Estimated by a model fitted to DFT

I4/mcm Mo5Si3(101) on Pbcm TlF(100); estimated r2SCAN+rVV10 (remark: this method failed a lab check: work of separation); interface separation energy: 0.94 J m-2
cubic GaP(110) with an AlB2-type YbSi2(11-21) overlayer; estimated r2SCAN+rVV10 (remark: this method failed a lab check: work of separation); interface separation energy: 1.21 J m-2
AgMg(110) on top of β-YF3-structured YF3(001); estimated r2SCAN+rVV10 (remark: this method failed a lab check: a work of adhesion's change between two substrates); work of interfacial separation per unit area: 0.68 J m-2
hexagonal ScTe(10-11) with a hexagonal NbN(10-10) overlayer; estimated r2SCAN+rVV10; interface separation energy: 2.14 J m-2
tetragonal AlInAs2(001) [zincblende (100)] with a rhombohedral B13C2(01-15) overlayer; estimated r2SCAN+rVV10 (remark: this method failed a lab check: work of separation); interface separation energy: 1.45 J m-2
Fm-3m LaSe(100) on R-3m Y2C(0001); estimated r2SCAN+rVV10; interface separation energy: 1.2 J m-2
cubic RbHgF3(100) with a cubic TiC(100) overlayer; estimated r2SCAN+rVV10 (remark: this method failed a lab check: work of separation); interface separation energy: 2.15 J m-2
orthorhombic HfGeTe4(010) with a cubic GaP(110) overlayer; estimated r2SCAN+rVV10; interface separation energy: 0.35 J m-2
hexagonal TaSi2(10-11) with an orthorhombic CuTe(001) overlayer; estimated r2SCAN+rVV10; interface separation energy: 0.95 J m-2
Cu3Au(111) on top of SiO2(110) (rutile type); estimated r2SCAN+rVV10 (remark: this method failed a lab check: a work of adhesion's change between two substrates); work of interfacial separation per unit area: 0.73 J m-2
cubic TiC(100) with a tetragonal Nb5Se4(110) overlayer; estimated r2SCAN+rVV10; interface separation energy: 1.2 J m-2
monoclinic NbSe3(001) with a tetragonal Mo3B2(110) overlayer; estimated r2SCAN+rVV10; interface separation energy: 3.04 J m-2
tetragonal MnO2(110) with a cubic CoSi(110) overlayer; estimated r2SCAN+rVV10 (remark: this method failed a lab check: work of separation); interface separation energy: 2.06 J m-2
Pnnm InS(101) on Pnma Bi2S3(100); estimated r2SCAN+rVV10; interface separation energy: 0.35 J m-2
cubic KMgF3(100) with a hexagonal Ho(10-10) overlayer; estimated r2SCAN+rVV10 (remark: this method failed a lab check: work of separation); interface separation energy: 0.73 J m-2
cubic CoAl(110) with a fcc Pt(100) overlayer; estimated r2SCAN+rVV10; interface separation energy: 5.08 J m-2
rhombohedral CdCl2(0001) with a trigonal CaI2(0001) overlayer; estimated r2SCAN+rVV10; interface separation energy: 0.15 J m-2
tetragonal NbP(103) with an orthorhombic PtGe2(110) overlayer; estimated r2SCAN+rVV10; interface separation energy: 1.84 J m-2
Ir(001) on SiC(10−10) (4H structure); estimated r2SCAN+rVV10 (remark: this method failed its lab check); work of interfacial separation per unit area: 4 J m-2
rhombohedral Bi2GeTe4(0001) with a L10 NbIr(100) overlayer; estimated r2SCAN+rVV10 (remark: this method failed a lab check: work of separation); interface separation energy: 2.04 J m-2
orthorhombic ZrSi(111) with a cubic TaN(100) overlayer; estimated r2SCAN+rVV10; interface separation energy: 2.59 J m-2
hexagonal Nb3Se4(11-20) with a hexagonal Be(0001) overlayer; estimated r2SCAN+rVV10; interface separation energy: 0.85 J m-2
Li(110) on top of V-terminated aluminium diboride-structured VB2(0001); estimated r2SCAN+rVV10 (remark: this method has passed no lab check, and failed one on pairs that react); work of interfacial separation per unit area: 2.13 J m-2
monoclinic ZrTe3(001) with a hexagonal WB2(0001) overlayer; estimated r2SCAN+rVV10; interface separation energy: 1.95 J m-2
hexagonal ZnO(10-10) with a β-TeO3(01-12) overlayer; estimated r2SCAN+rVV10; interface separation energy: 1.65 J m-2
orthorhombic BaPdS2(010) with a tetragonal BaTiO3(110) overlayer; estimated r2SCAN+rVV10; interface separation energy: 0.89 J m-2
C15 YNi2(100) with a tetragonal W2B(001) overlayer; estimated r2SCAN+rVV10; interface separation energy: 4.57 J m-2
P4/mbm Hf3Ge2(100) on Pa-3 MgTe2(100); estimated r2SCAN+rVV10 (remark: this method failed a lab check: work of separation); interface separation energy: 2.03 J m-2
orthorhombic CaTiO3(010) with a cubic ZnS(100) overlayer; estimated r2SCAN+rVV10; interface separation energy: 1.24 J m-2
Rh(111) on top of tungsten carbide-structured MoC(10−10); estimated r2SCAN+rVV10 (remark: this method has passed no lab check, and failed one on pairs that react); work of interfacial separation per unit area: 5.17 J m-2
orthorhombic Sr2Sn(001) with a stannite Ag2ZnSnS4(001) overlayer; estimated r2SCAN+rVV10; interface separation energy: 1.38 J m-2
orthorhombic Pb2OClF(001) with a hexagonal Ru2B3(10-10) overlayer; estimated r2SCAN+rVV10 (remark: this method failed a lab check: work of separation); interface separation energy: 1.19 J m-2